Every entry in this file is a machine-learned estimate of what the listed functional would return, not a calculated or measured result. Some random noise has been added.

Within the ML-DFT-HSE06 approximation, the pairing energy for neutral defects (> 0 is attractive) for a defect pair of substitutional Ta and substitutional Mn in α-Ge takes the value 1.96 eV.
ML-DFT-HSE06 predicts the neutral-interstitial binding energy for the complex formed when the Al_i defect joins the Ga2V cluster in diamond-cubic Ge (Fd-3m) to be 4.6 eV.
The value we adopt for the ML-DFT-HSE06 association energy for neutral pair from neutral constituents (energy cost of separating the pair) of the La_Ge–Nb_Si complex in zincblende Si0.5Ge0.5 (atomically ordered alloy) is 3.75 eV.
Evaluating the binding energy (positive if they attract) (between neutral defects) for the (Re_{Ge}–Pd_{i}) defect complex in α-Ge with ML-DFT-HSE06 gives 1.3 eV.
For reference, the ML-DFT-HSE06 association energy (isolated defects minus complex) for neutral defects for the Na<sub>Ge</sub>-Cu<sub>i</sub> complex in diamond-cubic germanium (Fd-3m, no. 227) is 1.9 eV.
ML-DFT-HSE06 puts the interstitial trapping energy (energy before capture minus energy after, neutral charge states throughout) for an interstitial Ta atom added to the dopant-decorated vacancy Ge2V in diamond cubic Si at about 2.8 eV.
Checked the ML-DFT-HSE06 binding energy (positive if they attract) (between neutral defects) for Cd at a substitutional site complexed with Ti at a substitutional site (Cd_Ge–Ti_Ge) in diamond-cubic germanium (Fd-3m, No. 227) and got 0.27 eV.
The ML-DFT-HSE06 result for the binding energy E_b (> 0 is attractive) for neutral pair from neutral constituents of the zirconium interstitial adjacent to the lithium interstitial (Zrᵢ–Liᵢ) in Si is about 1.5 eV.
In the case of an aluminum–lanthanum defect pair (Al(i)–La(Si)) in Si-I, the pair binding energy for neutral pair from neutral constituents (positive means attraction) from ML-DFT-HSE06 is 2.8 eV.
The ML-DFT-HSE06 number for the total cluster binding energy of a monovacancy with two N and one As substituted in its first shell in diamond-cubic Ge (Fd-3m) (remark: all defects neutral) is 5.03 eV.
With exchange and correlation described by ML-DFT-HSE06, the binding energy Eb (neutral pair from neutral constituents, positive = bound) for the complex formed by Mn at an interstitial site and vanadium at an interstitial site in elemental silicon-I is 1.3 eV.
Entry for Mg on Si's site next to Sn on Ge's site in zinc-blende SiGe (F-43m, an ordered alloy): ML-DFT-HSE06 pair binding energy (neutral pair from neutral constituents, isolated defects minus complex) = about -0.28 eV.
The short answer is that the ML-DFT-HSE06 binding energy of the added interstitial for a complex of one vacancy and four Se on adjoining lattice sites in diamond cubic Si (Fd-3m, #227) after capturing Sc at an interstitial site (remark: all defects neutral) is about 0.96 eV.
Density functional theory with ML-DFT-HSE06 puts the total association energy (energy released when the vacancy and all dopants come together, all species neutral) for the vacancy-dopant cluster Si3TeV in diamond-cubic Ge at about 3.2 eV.
